BaCO$_{3}$(101)/CuGaSe$_{2}$(101) heterointerface / ML-r²SCAN+rVV10 with HSE06 band edges / hole barrier from the film into the substrate: -2.26 eV